Machine-learning estimates, not calculations

zinc-blende GaAs, nearest-neighbour configuration of the N interstitial and the Fe_i defect by ML-predicted HSE06 => neutral-state association energy 1.11 eV
polar orthorhombic HfO2, complex of the Te_O substitutional defect and Ta substituting for Hf at nearest-neighbour separation by ML-estimated HSE06 => binding energy at E_F = mid-gap 0.58 eV
β-Si3N4, nearest-neighbor pair of an O atom at an interstitial site and As on the Si site by estimated HSE06 => binding energy of the +1 complex -0.08 eV
B4 zinc oxide, complex of silicon at the zinc position and a vanadium interstitial by ML-predicted HSE06 hybrid DFT => E_bind (positive if bound) for Si_Zn[+2] + vanadium_i[+1] -> (Si_Zn–vanadium_i)[+3] -1.02 eV
bulk hexagonal BN, nearest-neighbor pair of Br replacing a N atom and a B atom occupying a N site by ML-estimated HSE06 => binding energy for E_F pinned at the valence band's top -0.05 eV
crystalline InGaZnO4, with Ga and Zn ordered in rows, La on Ga's site next to Re on Ga's site by surrogate HSE06 => energy lowering upon pairing, La_Ga(0) + Re_Ga(0) → La_Ga–Re_Ga(0) 0.23 eV
Hf0.5Zr0.5O2 in hafnia's polar orthorhombic form, with Hf and Zr in alternate (001) planes, Ca_Zr-P_O complex by ML-HSE06 => stabilization energy of the pair in Ca_Zr(-2) + P_O(+7) → Ca_Zr–P_O(+5) 3 eV
α-Al2O3, Nb_Al substitution beside lithium at an aluminum site by ML-estimated HSE06 => complex binding energy for total charge -1 1.2 eV
4H-SiC, one As atom in place of a host Si atom immediately neighbouring an interstitial Na atom by estimated HSE06 => binding energy (positive if they attract) (As_Si(+1) + Na_i(+1) → As_Si–Na_i(+2)) -0.45 eV
alpha-quartz GeO2 [P3121], F_O-Fe_i pair by ML-HSE06 => binding energy (positive if they attract) (F_O(+1) + Fe_i(+1) → F_O–Fe_i(+2)) -0.63 eV
zircon-type ZrSiO4, nearest-neighbour pair of Fe on the Zr sublattice and Mn substituting for Zr by estimated HSE06 => binding energy (positive if they attract) (Fe_Zr(-1) + Mn_Zr(-1) → Fe_Zr–Mn_Zr(-2)) -0.1 eV
wurtzite AlN, one Nb atom in place of a host Al atom next to a single In atom replacing Al by estimated HSE06 => complex binding energy for total charge +2 0.01 eV